ML estimates for materials that may not exist.

1. monoclinic YGaSi (C2/c, #15), paired Ga-on-Si and Si-on-Ga antisites, charge: 0: ML-DFT (r2SCAN) energy to exchange two nearby atoms 0.33 eV
2. tetragonal CaNi2Sb2 (P4/nmm, #129), paired Ni-on-Sb and Sb-on-Ni antisites, charge: 0: ML-DFT (r2SCAN) energy to exchange two nearby atoms 2.34 eV
3. Ga2AsP (I-42d), As and Ga on each other's sites, charge: 0: ML-r2SCAN+rVV10 energy to exchange two nearby atoms 2.91 eV
4. rhombohedral La3AlO6 (R-3, #148), paired Al-on-La and La-on-Al antisites, charge: 0: ML-DFT (r2SCAN) energy to exchange two nearby atoms 2.97 eV
5. hexagonal Sm3NAl3Sn2 (P-62m, #189), paired Al-on-Sn and Sn-on-Al antisites, charge: 0: ML-DFT (r2SCAN) energy to exchange two nearby atoms 0.52 eV
6. La3Mn4Al4 (Immm), Mn and Al on each other's sites, charge: 0: ML-DFT (r2SCAN) energy to exchange two nearby atoms 0.38 eV
7. Ba2CaMnSe4 (P2/m), Ba and Mn on each other's sites, charge: 0: ML-r2SCAN+rVV10 energy to exchange two nearby atoms 0.53 eV
8. Nb4Ta2Si5 (Ibam), Ta and Nb on each other's sites, charge: 0: ML-DFT (r2SCAN) energy to exchange two nearby atoms 0.01 eV
9. orthorhombic ThCo2 (Immm, #71), paired Co-on-Th and Th-on-Co antisites, charge: 0: ML-DFT (r2SCAN) energy to exchange two nearby atoms 3.88 eV
10. RbEr2CuS4 (Cmcm), Er and Rb on each other's sites, charge: 0: ML-DFT (r2SCAN) energy to exchange two nearby atoms 3.09 eV
11. monoclinic Cu2HgSnTe3S (Cm, #8), paired Cu-on-Hg and Hg-on-Cu antisites, charge: 0: ML-r2SCAN+rVV10 energy to exchange two nearby atoms 0.17 eV
12. rhombohedral ordered Mg0.5Hg0.5Te (R3m, #160), paired Mg-on-Te and Te-on-Mg antisites, charge: 0: ML-r2SCAN+rVV10 energy to exchange two nearby atoms 4.18 eV